Task: estimate the ML-r2SCAN+rVV10 with HSE06 band edges result for As on Cs's site in Cs3Li2SiAs3 (C2/m) (in the growth that favours it most) (remark: further charges may be stable).
Answer: formation energy (EF = Eg/2) 1.6 eV

Task: estimate the ML-r2SCAN with HSE06 band edges result for a C antisite on the Pb site (C_{Pb}) in C12H8O4Pb (No. 15) (in the growth limit that most favours this defect) (remark: further charges may be stable).
Answer: formation energy (EF = Eg/2) 2.6 eV